Machine-learning estimates, not calculations

litharge-type SnO, substitutional C on the O site with a vacancy on the O sublattice as its nearest neighbour by ML-predicted HSE06 -> binding energy (positive if they attract) (Fermi level at the valence band's top) 0.46 eV
hexagonal La2O3, complex of fluorine in place of one oxygen atom and magnesium on the lanthanum site by ML-predicted HSE06 -> charge-conserving binding energy for F_O(+1) + Mg_La(-1) → F_O–Mg_La(0) 0.42 eV